Machine-learning estimates for real and hypothetical materials (not first-principles results):

When interstitial O in ZnSnO3 [R3c] is calculated with ML-HSE06 (remark: further charges may be stable), the transition level ε(1+/0) measured from the VBM is 1.1 eV.
We ran ML-DD-RSH-CAM on a F vacancy in KSrF₃ [Pnma] (remark: further charges may be stable) and found that its transition level ε(1+/0) measured from the VBM is 8.7 eV.
When F on O's site in Ca2SiO4 [I4/mmm] is calculated with ML-r2SCAN with HSE06 band edges (remark: further charges may be stable), the transition level ε(1+/0) measured from the VBM is 5.9 eV.
We ran ML-r2SCAN with HSE06 band edges on a Co-on-Cu substitution in CuBeGaSe₃ [Cm] (remark: further charges may be stable) and found that its transition level ε(1+/0) measured from the VBM is 0.8 eV.